Estimated by a model fitted to DFT

Pnnm CuSe2(010) on P4/nmm HfSiS(001)
functional: ML-predicted r2SCAN+rVV10
work of separation: 0.31 J/m^2

P-6m2 MoP(0001) on Fm-3m TiC(100)
functional: ML-predicted r2SCAN+rVV10
work of separation: 4.18 J/m^2

cubic TiN(100) on orthorhombic ScSi(010)
functional: ML-predicted r2SCAN+rVV10
work of separation: 1.51 J/m^2

P63/mcm Nb5N6(10-10) on Pna21 ZnGeN2(010)
functional: ML-predicted r2SCAN+rVV10
remark: this method failed a lab check: work of separation
work of separation: 3.17 J/m^2

orthorhombic PdSi(011) on hexagonal Re(0001)
functional: ML-predicted r2SCAN+rVV10
work of separation: 3.51 J/m^2

orthorhombic CrB(010) on cubic Ir(100)
functional: ML-predicted r2SCAN+rVV10
work of separation: 5.92 J/m^2

cubic V₃Sb(100) on tetragonal CoPt(100)
functional: ML-predicted r2SCAN+rVV10
work of separation: 4.47 J/m^2

Fm-3m CoSi2(111) on Fm-3m Al(111)
functional: ML-predicted r2SCAN+rVV10
work of separation: 2.16 J/m^2

bcc K(100) on cubic NaBr(100)
functional: ML-predicted r2SCAN+rVV10
remark: this method failed a lab check: work of separation
work of separation: 0.19 J/m^2

α-Pt₂Si(101) on α-Pa(101)
functional: ML-predicted r2SCAN+rVV10
work of separation: 4.14 J/m^2

cubic Ir(111) on SiO₂(110) [I4̄2d]
functional: ML-predicted r2SCAN+rVV10
remark: this method failed a lab check: work of separation
work of separation: 1.79 J/m^2

fcc Rh(100) on monoclinic Ni₃Sn₄(001)
functional: ML-predicted r2SCAN+rVV10
work of separation: 3.78 J/m^2